formula; symmetry; theory; result
CsYCdIn6Fe3S15; P1; ML-r²SCAN+rVV10; m_h* 16.0 m₀
S4 Y2 Zn1; Fd-3m; ML-DFT (r2SCAN); m_h* 0.96 m₀
AgBiGeTe4; I-4; ML-r²SCAN+rVV10; m_h* 0.52 m₀
Ac1 Cr1 Lu1 O6; C2/c; ML-DFT (r2SCAN); m_h* 3.3 m₀
CsNbV2O8; P21/m; ML-DFT (r2SCAN); m_h* 8.9 m₀
La2H4Se; R-3m; ML-DFT (r2SCAN); m_h* 0.56 m₀
Ca1 Mo2 O8 Sr1; C2/m; ML-DFT (r2SCAN); m_h* 3.7 m₀
LiCdGaTeSe5S3; C2/m; ML-r²SCAN+rVV10; m_h* 0.87 m₀
Ag1 In1 Na4 S8; F-43m; ML-DFT (r2SCAN); m_h* 3.12 m₀
BaTiSn3O9; P-6c2; ML-DFT (r2SCAN); m_h* 3.8 m₀
Ca3 La1 N3; P6_3/mmc; ML-DFT (r2SCAN); m_h* 1.41 m₀
Te4 Ti1 Y2; C2/m; ML-r²SCAN+rVV10; m_h* 1.27 m₀
B4 Ca1 S7; Pmn2_1; ML-DFT (r2SCAN); m_h* 1.79 m₀
CuSb3(NO4)6; R3; ML-r²SCAN+U; m_h* 22.2 m₀
Ba8 O16 Si3 Ti1; P1; ML-DFT (r2SCAN); m_h* 9.2 m₀
Ir8 Mo7 Se32 W1; P-42_1c; ML-r²SCAN+rVV10, without spin-orbit coupling, averaged at 300 K, over all directions; average hole effective mass 2.32 m₀
Ag1 Mg2 O6 W1; P1; ML-DFT (r2SCAN); m_h* 4.5 m₀
chudobaite (Mg5(HAsO4)2(AsO4)2·10H2O); -; ML-r²SCAN+U; m_h* 21.5 m₀
B22 H24 Ni1 O1 S4; P-1; ML-r²SCAN+rVV10; m_h* 9.7 m₀
Ac3 Dy1 S6; P2_1/m; ML-DFT (r2SCAN); m_h* 0.96 m₀
LiGa2AsS2; I-4m2; ML-HSE06 with spin-orbit coupling where it matters, averaged at 300 K, over all directions; average hole effective mass (HSE06) 0.59 m₀
Pd1 Rb2 Sb2; Cmcm; ML-r²SCAN+rVV10; m_h* 1.44 m₀
Ra3Nb2Mo2N2O11; R-3m; ML-DFT (r2SCAN); m_h* 2.39 m₀
Nb3Pb2S2Cl7F2; Cm; ML-r²SCAN+rVV10; m_h* 4.0 m₀